Surrogate-model predictions for known or invented materials:

When a LaAlO3/NaTa0.5Sb0.5O3 heterostructure (substrate: Ba0.5Pb0.5ZrO3(001)) is calculated with an ML model of a dielectric-dependent hybrid+SOC (remark: this method failed a lab check), the E_c(NaTa0.5Sb0.5O3) - E_c(LaAlO3) is -0.9 eV.
When monolayer GaTe on Zn(0001) is calculated with ML-r2SCAN+rVV10 with HSE06 band edges (remark: this method failed a lab check), the barrier height Φ_Bn is 0.6 eV.
We ran ML-HSE06+SOC on an In0.25Al0.75As/Zn0.9375Mg0.0625S0.125Se0.875 heterostructure (substrate: GaAs(001)) (remark: this method failed a lab check) and found that its E_v(In0.25Al0.75As) - E_v(Zn0.9375Mg0.0625S0.125Se0.875) is 0.8 eV.
When the (20-1) surface of LiCu4Si4IrO12 (C2/c, #15) is calculated with ML-r2SCAN, the VBM depth below vacuum is 5.2 eV.
When a-LuSiON (29.6 at.% Lu, 13.3 at.% Si, 29.1 at.% O and 28 at.% N) is calculated with ML-r2SCAN (remark: a learned potential made the glass), the ε(0) is 15.
We ran ML-r2SCAN+rVV10 on Pd(001) on WB(112) (remark: this method failed a lab check) and found that its interfacial work of separation is 4.3 J/m².
We ran ML-HSE06 on a F dopant on an O site in Bi2OS2 (P4/nmm, #129) (remark: further charges may be stable) and found that its (+/0) defect level above the top of the valence band is 1.3 eV.
When Rb2ThTeO6 (Fm-3m, #225) is calculated with ML-r2SCAN, the hole effective mass m_h* is 2.5 m0.
When Tl2HgAuCl6 (C2/m) is calculated with ML-r2SCAN+rVV10, the hole effective mass m_h* is 3.2 m0.
When MgVSiO4 (Cmcm) is calculated with ML-r2SCAN and r2SCAN+rVV10, the electronic contribution to the dielectric constant is 3.5.
We ran ML-r2SCAN+rVV10 with HSE06 band edges on Ta2C(0001) on Bi2GeTe4(0001) (remark: this method failed a lab check) and found that its barrier height Φ_Bn is -0.4 eV.
When an As dopant on a S site in palladium monosulfide (P42/m, #84) is calculated with ML-r2SCAN with HSE06 band edges (remark: further charges may be stable), the (+/0) defect level above the top of the valence band is 0.6 eV.
We ran ML-r2SCAN on a-LaZrON (21.3 at.% La, 16.1 at.% Zr, 59.5 at.% O and 3.1 at.% N) (remark: a learned potential made the glass) and found that its ε(0) is 25.
We ran ML-r2SCAN on Y4Si3O12 (P1, #1) and found that its average LTC at room temperature excluding isotope scattering, from r2SCAN Boltzmann transport calculations is 2.4 W m⁻¹ K⁻¹.
When a N dopant on a S site in palladium thiophosphate (P-3m1, #164) (growth conditions most conducive to defect formation) is calculated with ML-r2SCAN+rVV10 with HSE06 band edges (remark: further charges may be stable), the midgap formation energy is 2.8 eV.
When the (201) surface of Zr6BiSb (Pm-3) is calculated with ML-r2SCAN, the surface energy per unit area is 1.4 J/m².